Neural-network predictions for materials that may not exist

At the ML-DFT-r2SCAN level, a PtCr(103) slab in P4/mmm shows a surface energy per unit area of 2.31 J/m2.
At the ML-DFT-r2SCAN level, an InTi2ON2(001) slab in Amm2 shows a surface energy per unit area of 0.27 J/m2.
According to ML-DFT-r2SCAN, a CuFSe3(102) slab in Pnma has a surface energy per unit area of 0.16 J/m2.
According to ML-DFT-r2SCAN, a CuFeHf(11-28) slab in P6_3/mmc has a surface energy per unit area of 2.01 J/m2.
According to ML-DFT-r2SCAN, a Zn2At5Cl(11-4) slab in C2/c has a surface energy per unit area of 0.08 J/m2.
According to ML-DFT-r2SCAN, a Ti4CSb2(011) slab in Pbam has a surface energy per unit area of 1.21 J/m2.
At the ML-r2SCAN+rVV10 level, a BaLa2O4(021) slab in Cmce shows a surface energy per unit area of 0.88 J/m2.
According to ML-DFT-r2SCAN, a GaPd6Mo(103) slab in P4/mmm has a surface energy per unit area of 1.64 J/m2.